Rough figures, taken from calculations and perturbed at random

wurtzite AlN, substitutional Si on the Al site in the first coordination shell of Ti substituting for Al
functional: approximate HSE06
0/-1 level relative to the VBM: 5.82 eV